Formula  Space group  Case  Method  Remark  Result
Ga2 Hg4 O7  P21/c, No. 14  neutral vacancy on the gallium sublattice, Ga-rich  ML-DFT (r2SCAN)  -  E_f 7.9 eV
Ba3 O9 Sc4  R-3m, No. 166  nitrogen substituting for oxygen, in the growth that favours it most  ML-r2SCAN with HSE06 band edges  further charges may be stable  defect formation energy at mid-gap 1.5 eV
Cu2BeSiS4  P-42m  Be vacancy  ML-hybrid DFT (HSE06)  further charges may be stable  (0/-) acceptor level above the valence band 0.1 eV
Ge3 Pb1 Se4  Pm, No. 6  vacancy on the selenium sublattice  ML-hybrid DFT (HSE06)  further charges may be stable  (+/0) donor level above the valence band 0.5 eV
amorphous W89Nb11  -  -  ML-DFT (r2SCAN)  a learned potential made the glass; the modulus is about 15% above a fully relaxed glass's  elastic modulus 216 GPa
Cr2 H3 In1 S6  P1, No. 1  -  ML-r2SCAN and r2SCAN+rVV10  -  static relative permittivity 10
amorphous Si-W-O (cation ratio Si:W = 73:27)  -  -  ML-r2SCAN with HSE06's shift  a learned potential made the glass; this method failed a lab check  predicted Tauc-plot optical bandgap 4.6 eV
Fm-3m LaS(100) on P63/mmc GaSe(0001)  -  -  ML-r2SCAN+rVV10  this method failed a lab check  work per unit area to separate the interface into two free surfaces 0.7 J/m²